Surrogate-model predictions

monoclinic ZrO2, Nb at a Zr site beside an Ag_Zr substitution | estimated HSE06 | pair binding energy at total charge +2 0.03 eV